These calculated values have been blurred a little, so none is exact

Crystal & Case & Functional & Em (3D) [eV] \\
\hline
zinc blende aluminium arsenide & Al-vacancy-assisted migration of Al-site Sn, doubly negative & approximate HSE06 & 2.04 \\